double perovskite La2MgPtO6, lithium on the magnesium site (LiMg), in the growth that favours it most
functional: ML-r2SCAN with HSE06 band edges
remark: further charges may be stable
ΔHf (EF = E_VBM + Eg/2): -0.79 eV

Ba3Zn2Ga4 (P-6m2)
functional: an ML model of the bands' velocities (r2SCAN, with PBEsol's spin-orbit correction)
Drude plasma frequency calculated with r2SCAN: 2.96 eV

interface of Ge with HgxZn1−xTe (x = 0.0625), pseudomorphic on GaSb(110)
functional: ML-HSE06 + spin-orbit coupling
remark: this method failed a lab check
conduction band offset ΔEc (positive if lower in Ge): 1.48 eV

Ti10Bi3O5 (C2/m)
functional: ML-r2SCAN
modulus of rigidity: 43.4 GPa

Cd4Cu3Te2Cl2O10 (C2/m)
functional: ML-HSE06 with spin-orbit coupling where it matters, over all directions
average electron effective mass: 5.1 m₀

Mo8P5 contact to H-terminated diamond(110)
functional: ML-r2SCAN with HSE06 band edges
remark: this method failed a lab check
electron barrier height: 4.91 eV

HfAl8C7 (R3m)
functional: ML-r2SCAN
ρ(300 K): 81 uOhm cm

B2 PrMg(110)/zinc-blende AlSb(110) Schottky contact
functional: ML-r2SCAN+rVV10 with HSE06 band edges
remark: this method failed a lab check; 4f levels left out
electron barrier height: 0.78 eV